Estimates for ideal, clean interfaces

Task: estimate the estimated r2SCAN+rVV10 result for I-42m Cu2ZnSiTe4(001) on Fd-3m Ge(110).
Answer: interfacial work of separation 0.84 J/m2